Output of a DFT surrogate for materials that may not exist (not simulated directly):

ML-DFT-r2SCAN gives YIr2 on AlGaN2(0001) an interfacial energy σ of 1.09 J m⁻².
ML-r2SCANh gives MgGa2Se4 (P21/c) (remark: without LO-TO splitting) a highest optical phonon frequency at Γ of 320 cm⁻¹.
ML-r2SCAN+rVV10 predicts that glassy As₁₆Ge₃₈Se₄₆ (remark: a learned potential made the glass) has an E_form of -0.10 eV atom⁻¹.
ML-r2SCAN+rVV10 predicts that amorphous In51Mg26Zr23 oxide (remark: a learned potential made the glass) has a material density of 5.74 g/cm³.